## amorphous Si$_{0.83}$Sc$_{0.17}$O$_{x}$
an ML model of a learned potential results
density ρ: 2.4 g cm⁻³

## amorphous Ge17S42Se41
an ML model of a learned potential results
density ρ: 3.1 g cm⁻³

## amorphous silicon-antimony-selenium (17 at.% Si, 15 at.% Sb and 68 at.% Se)
an ML model of a learned potential results
density ρ: 4.0 g cm⁻³

## amorphous scandium silicon strontium oxynitride (Sc$_{0.49}$Si$_{0.32}$Sr$_{0.19}$O$_{1.428}$N$_{0.091}$)
an ML model of a learned potential results
density ρ: 3.6 g cm⁻³

## amorphous SiLaTaOxNy (Si:La:Ta = 62:21:17, O:N = 66:34)
an ML model of a learned potential results
density ρ: 4.6 g cm⁻³

## amorphous Te$_{0.49}$Ge$_{0.35}$Se$_{0.11}$Sb$_{0.05}$
an ML model of a learned potential results
density ρ: 5.3 g cm⁻³

## amorphous silicon titanium oxynitride (Si$_{0.66}$Ti$_{0.34}$O$_{1.063}$N$_{0.624}$)
an ML model of a learned potential results
density ρ: 3.1 g cm⁻³

## amorphous As80Ta20 oxide
an ML model of a learned potential results
density ρ: 4.4 g cm⁻³

## amorphous Se$_{0.82}$Sb$_{0.18}$
an ML model of a learned potential results
density ρ: 4.7 g cm⁻³

## amorphous Si68Sc32 oxide
an ML model of a learned potential results
density ρ: 2.6 g cm⁻³

## amorphous Ga$_{0.46}$Se$_{0.45}$Sb$_{0.09}$
an ML model of a learned potential results
density ρ: 4.8 g cm⁻³

## amorphous Te$_{0.61}$Al$_{0.21}$Y$_{0.1}$Ge$_{0.08}$
an ML model of a learned potential results
density ρ: 4.8 g cm⁻³

## amorphous Sb$_{0.78}$Ge$_{0.22}$
an ML model of a learned potential results
density ρ: 5.6 g cm⁻³

## amorphous silicon strontium oxynitride (Si$_{0.78}$Sr$_{0.22}$O$_{1.273}$N$_{0.338}$)
an ML model of a learned potential results
density ρ: 3.0 g cm⁻³

## amorphous Si$_{0.45}$Sr$_{0.29}$Ta$_{0.26}$O$_{x}$
an ML model of a learned potential results
density ρ: 4.5 g cm⁻³

## amorphous Sb$_{0.31}$Te$_{0.26}$As$_{0.23}$Se$_{0.13}$Si$_{0.07}$
an ML model of a learned potential results
density ρ: 5.3 g cm⁻³

## amorphous Ti$_{0.5}$Sc$_{0.26}$Si$_{0.24}$O$_{x}$
an ML model of a learned potential results
density ρ: 3.6 g cm⁻³

## amorphous Ge$_{0.56}$Se$_{0.44}$
an ML model of a learned potential results
density ρ: 4.7 g cm⁻³

## amorphous Al60Si34La6 oxynitride with 37% N
an ML model of a learned potential results
density ρ: 3.2 g cm⁻³

## amorphous silicon scandium titanium oxynitride (Si$_{0.58}$Sc$_{0.33}$Ti$_{0.09}$O$_{1.138}$N$_{0.465}$)
an ML model of a learned potential results
density ρ: 3.1 g cm⁻³

## amorphous Te$_{0.64}$As$_{0.36}$
an ML model of a learned potential results
density ρ: 5.5 g cm⁻³

## amorphous yttrium silicon oxynitride (Y$_{0.6}$Si$_{0.4}$O$_{1.48}$N$_{0.146}$)
an ML model of a learned potential results
density ρ: 4.3 g cm⁻³

## amorphous Sb9Si11Te80
an ML model of a learned potential results
density ρ: 5.4 g cm⁻³

## amorphous As52Si9Sb10Te29
an ML model of a learned potential results
density ρ: 5.0 g cm⁻³

## amorphous Ge$_{0.45}$Al$_{0.33}$Ta$_{0.22}$O$_{x}$
an ML model of a learned potential results
density ρ: 4.2 g cm⁻³

## amorphous Se41Si10Te49
an ML model of a learned potential results
density ρ: 4.7 g cm⁻³

## amorphous As32Sb15Se53
an ML model of a learned potential results
density ρ: 4.6 g cm⁻³

## amorphous Si$_{0.95}$Sr$_{0.05}$O$_{x}$
an ML model of a learned potential results
density ρ: 2.3 g cm⁻³

## amorphous Si$_{0.55}$La$_{0.36}$Ti$_{0.09}$O$_{x}$
an ML model of a learned potential results
density ρ: 4.0 g cm⁻³

## amorphous Ge38Sb18Ga44
an ML model of a learned potential results
density ρ: 5.1 g cm⁻³

## amorphous tantalum silicon magnesium oxynitride (Ta$_{0.63}$Si$_{0.32}$Mg$_{0.05}$O$_{1.379}$N$_{0.591}$)
an ML model of a learned potential results
density ρ: 5.9 g cm⁻³

## amorphous silicon aluminum strontium oxynitride (Si$_{0.63}$Al$_{0.33}$Sr$_{0.04}$O$_{1.539}$N$_{0.171}$)
an ML model of a learned potential results
density ρ: 2.6 g cm⁻³